Estimates for ideal, clean interfaces

Formula & Method & Work of separation [J/m²] \\
\hline
hexagonal MnAs(10-10) with a cubic Rh(100) overlayer & estimated r2SCAN+rVV10 & 3.3 \\